{"compound": "As1 B6 O18 Sc1 Sr6", "space_group": "R-3, no. 148", "system": "Sr vacancy migration, ion charge: 2, path: the easiest", "method": "ML-r2SCAN+U on a learned potential's paths", "diffusion energy barrier [eV]": 1.6}
{"compound": "Be1 O4 Zn3", "space_group": "I-42m, no. 121", "system": "migration of the Zn interstitial, ion charge: 2, path: the easiest", "method": "ML-HSE06 on a learned potential's paths", "diffusion energy barrier [eV]": 0.5}
{"compound": "Al1 As1", "space_group": "Pbca, no. 61", "system": "Al vacancy migration, ion charge: 2, path: the easiest", "method": "ML-HSE06 on a learned potential's paths", "diffusion energy barrier [eV]": 1.3}
{"compound": "bcc Co", "system": "migration of the Co interstitial, path: the easiest", "method": "ML-r2SCAN on a learned potential's paths", "diffusion energy barrier [eV]": 0.2}
{"compound": "C₈H₁₁BO₄", "space_group": "P-1, no. 2", "system": "O vacancy migration, ion charge: -2, path: the easiest", "method": "ML-r2SCAN on a learned potential's paths", "diffusion energy barrier [eV]": 1.2}
{"compound": "Al1 W3 Zr2", "space_group": "Amm2, no. 38", "system": "Zr vacancy migration, path: the easiest", "method": "ML-r2SCAN on a learned potential's paths", "diffusion energy barrier [eV]": 1.6}
{"compound": "Ni1 P2 Zr2", "space_group": "P6₃/mmc, no. 194", "system": "Zr vacancy migration, path: the easiest", "method": "ML-r2SCAN on a learned potential's paths", "diffusion energy barrier [eV]": 3.1}
{"compound": "Cs1 K2", "space_group": "Fd-3m, no. 227", "system": "migration of the Cs interstitial, path: the easiest", "method": "ML-r2SCAN on a learned potential's paths", "diffusion energy barrier [eV]": 0.2}
{"compound": "Cs2NaBiCl6", "space_group": "Fm-3m", "system": "Cl migration by the vacancy mechanism, charge: -1, path: the easiest", "method": "ML-HSE06 on a learned potential's paths", "diffusion energy barrier [eV]": 0.4}
{"compound": "Ba4 O6 Ti1", "space_group": "R-3c, no. 167", "system": "Ba vacancy migration, ion charge: 2, path: the easiest", "method": "ML-r2SCAN on a learned potential's paths", "diffusion energy barrier [eV]": 1.4}
{"compound": "Al1 Li1 Sc4 Se8", "space_group": "F-43m, no. 216", "system": "Sc vacancy migration, ion charge: 2, path: the easiest", "method": "ML-HSE06 on a learned potential's paths", "diffusion energy barrier [eV]": 1.0}
{"compound": "Hf1 Na2 S3", "space_group": "C2/m, no. 12", "system": "Hf vacancy migration, ion charge: 2, path: the easiest", "method": "ML-r2SCAN+rVV10 on a learned potential's paths", "diffusion energy barrier [eV]": 1.7}
{"compound": "Au2P2S6", "space_group": "C2/c", "system": "Au migration by the interstitial mechanism, charge: 2, path: the easiest", "method": "ML-HSE06 on a learned potential's paths", "diffusion energy barrier [eV]": 0.5}
{"compound": "Mg11 W4", "space_group": "Fm-3m, no. 225", "system": "Mg vacancy migration, path: the easiest", "method": "ML-r2SCAN on a learned potential's paths", "diffusion energy barrier [eV]": 0.4}
{"compound": "Li8 Nb7 O24 Sb1", "space_group": "R3, no. 146", "system": "migration of the Li interstitial, ion charge: 1, path: the easiest", "method": "ML-HSE06 on a learned potential's paths", "diffusion energy barrier [eV]": 0.8}
{"compound": "P2 Ta1", "space_group": "I4₁/amd, no. 141", "system": "P vacancy migration, path: the easiest", "method": "ML-r2SCAN on a learned potential's paths", "diffusion energy barrier [eV]": 0.8}
{"compound": "C1 Fe4 Hf1 Si3", "space_group": "P-3m1, no. 164", "system": "Fe vacancy migration, path: the easiest", "method": "ML-r2SCAN on a learned potential's paths", "diffusion energy barrier [eV]": 2.3}
{"compound": "Mg1 Te4 Zn3", "space_group": "P-43m, no. 215", "system": "migration of the Mg interstitial, ion charge: 2, path: the easiest", "method": "ML-HSE06 on a learned potential's paths", "diffusion energy barrier [eV]": 0.6}
{"compound": "Al3 Cd1 Sr1", "space_group": "I-4m2, no. 119", "system": "migration of the Cd interstitial, path: the easiest", "method": "ML-r2SCAN on a learned potential's paths", "diffusion energy barrier [eV]": 0.2}
{"compound": "zincblende TlSb", "system": "Tl vacancy migration, ion charge: 3, path: the easiest", "method": "ML-r2SCAN+rVV10 on a learned potential's paths", "diffusion energy barrier [eV]": 1.0}
{"compound": "Y5Mg4Al4", "space_group": "I4/m", "system": "Al migration by the interstitial mechanism, path: the easiest", "method": "ML-r2SCAN on a learned potential's paths", "diffusion energy barrier [eV]": 0.7}
{"compound": "In1 Pd6 Ta1", "space_group": "P4/mmm, no. 123", "system": "In vacancy migration, path: the easiest", "method": "ML-r2SCAN on a learned potential's paths", "diffusion energy barrier [eV]": 2.4}
{"compound": "Al7 Ga1 P8", "space_group": "F-43m, no. 216", "system": "migration of the Al interstitial, ion charge: 3, path: the easiest", "method": "ML-HSE06 on a learned potential's paths", "diffusion energy barrier [eV]": 1.5}
{"compound": "Mg2 O4 Si1", "space_group": "Pnma, no. 62", "system": "Mg vacancy migration, ion charge: 2, path: the easiest", "method": "ML-HSE06 on a learned potential's paths", "diffusion energy barrier [eV]": 0.8}